Machine-learning estimates (not simulated directly):

AgRu5Sn6 (space group C2/m) | ML-r2SCAN meta-GGA | formation enthalpy with spin-orbit coupling -0.04 eV/atom